Estimates for ideal, clean interfaces

crystal & method & remark & result \\
\hline
Ag(111)–zircon-type YPO$_{4}$(100) interface & ML-estimated r2SCAN+rVV10 & this method failed a lab check: a work of adhesion's change between two substrates & interface separation energy 0.66 J m⁻² \\
C15 ScNi$_{2}$(110)/cubic Ir(111) stack & ML-estimated r2SCAN+rVV10 & - & work of separation per unit area 4.93 J m⁻² \\
P63/mmc Ti2InN(10-10) on P4/mmm NbRu(110) & ML-estimated r2SCAN+rVV10 & - & work of separation per unit area 2.63 J m⁻² \\
Pt$_{3}$Sn(111)–TiSi$_{2}$(111) (C54 type) interface & ML-estimated r2SCAN+rVV10 & this method has passed no lab check, and failed one on pairs that react & interface separation energy 3.03 J m⁻² \\